Surrogate-model predictions

polar orthorhombic HfO2 (Pca21), tungsten atom occupying a hafnium lattice site adjacent to a zirconium atom occupying a hafnium lattice site / ML-estimated hybrid DFT (HSE06) (remark: shallow levels aren't counted) / (3−/1−) transition level below the conduction band: 0.97 eV
GaN, nitrogen on the gallium site adjacent to a copper interstitial defect / estimated hybrid DFT (HSE06) (remark: shallow levels aren't counted) / (2+/3+) triple donor level below the conduction band: 3.14 eV
MgO, germanium atom occupying a magnesium lattice site adjacent to an iron interstitial defect / ML-predicted hybrid DFT (HSE06) (remark: shallow levels aren't counted) / (1+/2+) double donor level below the conduction band: 2.95 eV
ceria (CeO2) (Fm-3m), C on Ce's site next to C on O's site / ML-predicted hybrid DFT (HSE06) (remark: shallow levels aren't counted) / (3−/2−) triple acceptor level below the conduction band: 0.37 eV
bixbyite In2O3, beryllium atom occupying an indium lattice site adjacent to a gallium atom occupying an indium lattice site / estimated hybrid DFT (HSE06) (remark: shallow levels aren't counted) / (0/1+) donor level below the conduction band: 1.64 eV
GaAs, iron atom occupying a gallium lattice site adjacent to a nitrogen atom occupying an arsenic lattice site / estimated hybrid DFT (HSE06) (remark: shallow levels aren't counted) / (1−/0) acceptor level below the conduction band: 0.98 eV
zinc-blende SiGe, fluorine interstitial defect adjacent to a nickel interstitial defect, ordered arrangement of the alloy atoms / ML-hybrid DFT (HSE06) (remark: shallow levels aren't counted) / (1−/0) acceptor level below the conduction band: 0.68 eV
rutile TiO2, indium atom occupying a titanium lattice site adjacent to a potassium interstitial defect / ML-hybrid DFT (HSE06) (remark: shallow levels aren't counted) / (0/1+) donor level below the conduction band: 3.08 eV
HfZrO4 (Pc), Ta on Hf's site next to W on Hf's site, an ordered alloy / ML-estimated hybrid DFT (HSE06) (remark: shallow levels aren't counted) / (0/1+) donor level below the conduction band: 1.02 eV
cubic Sc2O3 (Ia-3), cadmium atom occupying a scandium lattice site adjacent to a lithium interstitial defect / estimated hybrid DFT (HSE06) (remark: shallow levels aren't counted) / (0/1+) donor level below the conduction band: 4.98 eV
hexagonal La2O3 (P-3m1), germanium atom occupying a lanthanum lattice site adjacent to a manganese interstitial defect / surrogate hybrid DFT (HSE06) (remark: shallow levels aren't counted) / (2+/3+) triple donor level below the conduction band: 2.84 eV
β-Si3N4 (P63/m), hafnium atom occupying a silicon lattice site adjacent to a carbon interstitial defect / ML-hybrid DFT (HSE06) (remark: shallow levels aren't counted) / (1+/2+) double donor level below the conduction band: 4.83 eV